Neural-network predictions for known or invented materials (not simulated directly):

ML-r2SCAN predicts that EuY (R3m) (remark: without LO-TO splitting) has a highest-frequency Γ mode without LO–TO splitting of 128 1/cm. ML-HSE06 predicts that a H vacancy in Li6FeH8 (Fm-3m) (remark: further charges may be stable) has a (0/+1) charge transition level above the VBM of 1.57 eV.